ML-HSE06 predicts that a fluorine-on-selenium substitution in Hf2N2Se [No. 194] (remark: further charges may be stable) has a trap level E_t − E_v (0/-) of 1.82 eV.
ML-r2SCAN with HSE06 band edges predicts that a holmium-on-molybdenum substitution in BaMoO4 [No. 88] (remark: further charges may be stable; 4f levels left out) has a trap level E_t − E_v (0/-) of 2.57 eV.
ML-r2SCAN with HSE06 band edges predicts that N on S's site in Li2MnSi4As3W2S8 [P312] (remark: further charges may be stable) has a trap level E_t − E_v (0/-) of 0.29 eV.
ML-HSE06 predicts that a beryllium-on-indium substitution in In5GaSe3S3 [No. 11] (remark: further charges may be stable) has a trap level E_t − E_v (0/-) of 0.32 eV.
ML-DD-RSH-CAM gives a lead-on-bismuth substitution in BiI3 [No. 162] (remark: further charges may be stable) a trap level E_t − E_v (0/-) of 0.73 eV.
ML-r2SCAN with HSE06 band edges gives antisite oxygen on the fluorine sublattice in Ho3Te4O16F [No. 2] (remark: further charges may be stable; 4f levels left out) a trap level E_t − E_v (0/-) of 1.86 eV.
ML-r2SCAN with HSE06 band edges predicts that C on Bi's site in SrBi6O4(PO4)4 [P-1] (remark: further charges may be stable) has a trap level E_t − E_v (0/-) of 3.05 eV.
ML-DD-RSH-CAM predicts that a nitrogen monovacancy in Y2AlGa4N7 [No. 2] (remark: further charges may be stable) has a trap level E_t − E_v (0/-) of 3.33 eV.
ML-r2SCAN with HSE06 band edges predicts that C on S's site in Ge3Ir2S3 [R-3] (remark: further charges may be stable) has a trap level E_t − E_v (0/-) of 0.11 eV.
ML-r2SCAN with HSE06 band edges predicts that a carbon-on-nitrogen substitution in AlN [No. 136] (remark: further charges may be stable) has a trap level E_t − E_v (0/-) of 1.98 eV.
ML-r2SCAN with HSE06 band edges predicts that a tungsten-on-selenium substitution in olivine-type Mg2GeSe4 (remark: further charges may be stable) has a trap level E_t − E_v (0/-) of 1.89 eV.
ML-DD-RSH-CAM predicts that Li on Zn's site in ZnSiAsP [I212121] (remark: further charges may be stable) has a trap level E_t − E_v (0/-) of 0.02 eV.